Values estimated by a neural network for real and hypothetical materials (not first-principles results):

ML-DFT (r2SCAN) predicts that tetragonal CaPd5Ge (#123) has a ρ(300 K) of 8 μΩ-cm.
ML-DFT (r2SCAN) gives tetragonal Ca2Zn4GaGe3 (#115) a ρ(300 K) of 22 μΩ-cm.
ML-DFT (PBEsol) gives rhombohedral Ba6Mg2Ag2BiAu (#160) a ρ(300 K) of 107 μΩ-cm.
ML-DFT (r2SCAN) gives orthorhombic Ta2PdRh5 (#55) a ρ(300 K) of 18 μΩ-cm.
ML-DFT (r2SCAN) gives tetragonal W4Mo3Cr (#123) a ρ(300 K) of 8 μΩ-cm.
ML-PBEsol with spin–orbit coupling gives trigonal MnGeTe4 (#164) a ρ(300 K) of 65 μΩ-cm.
ML-PBEsol with spin–orbit coupling gives orthorhombic Sn2Te (#63) a ρ(300 K) of 33 μΩ-cm.
ML-PBEsol with spin–orbit coupling predicts that La12Mg3Co11Rh (R-3m) has a ρ(300 K) of 132 μΩ-cm.